Surrogate-model predictions for materials that may not exist (not calculations).

monoclinic Sr2MgScBO6 in P21/m was studied in ML-r2SCAN, where its energy offset between the first and second valence bands equals 0.011 eV. triclinic K5As2P3S5O25 in P-1 was studied in ML-r2SCAN, where its energy offset between the first and second valence bands equals 0.009 eV.